Surrogate-model predictions

estimated r²SCAN+rVV10 gives cubic YbHg(111) on cubic xenon(110) (remark: this method failed a lab check: work of separation) a separation work of 0.3 J/m^2.
estimated r²SCAN+rVV10 gives I-42d ZnSiAs2(100) on Pna21 ZnGeN2(010) a separation work of 1.1 J/m^2.
estimated r²SCAN+rVV10 predicts that Pnma Fe3C(110) on I4/mcm Ir3Si(101) has a separation work of 4.6 J/m^2.
estimated r²SCAN+rVV10 gives cubic TiPtGe(110) on zircon-type zirconium silicate (100) a separation work of 1.9 J/m^2.